Estimated by a model fitted to DFT

When a complex of a zinc-on-silicon substitution and a boron-on-hafnium substitution in hafnon (HfSiO₄) is calculated with ML-predicted hybrid DFT (HSE06), the pair binding energy (B_Hf (q = -1) + Zn_Si (q = -2) ⇌ (B_Hf–Zn_Si) (q = -3), positive if bound) is -0.01 eV.

When a complex of a tellurium-on-silicon substitution and an oxygen-on-carbon substitution in 4H-SiC is calculated with surrogate hybrid DFT (HSE06), the pair binding energy (Fermi level at the valence band maximum, positive if bound) is -2.24 eV.

We ran surrogate hybrid DFT (HSE06) on a complex of an yttrium-on-silicon substitution and a tellurium-on-oxygen substitution in alpha-quartz SiO₂ and found that its pair binding energy (Te_O (q = 0) + Y_Si (q = 0) ⇌ (Te_O–Y_Si) (q = 0), positive if bound) is 2.93 eV.

We ran ML-estimated hybrid DFT (HSE06) on interstitial F next to interstitial Si in diamond cubic Si (Fd-3m) (remark: shallow levels aren't counted) and found that its charge-state transition level (1+/1−) referenced to the VBM is 0.96 eV.